formula & symmetry & method & intensity reflection coefficient at 633 nm [%] \\
\hline
Al$_{21}$B$_{6}$Ta$_{2}$ & Fm$\bar{3}$m & ML-r2SCAN meta-GGA & 61.1 \\
Co$_{10}$Ir$_{2}$Ni$_{14}$ScTi$_{2}$ & Cmmm & ML-r2SCAN meta-GGA & 63.9 \\
Ni$_{2}$PtSc & P4/mmm & ML-r2SCAN meta-GGA & 61.6 \\
Co$_{15}$La$_{3}$Ni$_{3}$Sb$_{10}$Sm$_{3}$ & Immm & ML-r2SCAN meta-GGA & 49.7 \\
NaCuHgSnSe4 & Cm & ML-r2SCAN meta-GGA & 25.7 \\
Ge$_{2}$Ni$_{3}$Pd & Pmc2$_{1}$ & ML-r2SCAN meta-GGA & 54.8 \\
Al$_{2}$Au$_{2}$CaLa & P$\bar{3}$m1 & ML-r2SCAN meta-GGA & 57.2 \\
Al$_{2}$Pd$_{8}$Rh & C2/m & ML-r2SCAN meta-GGA & 66.7 \\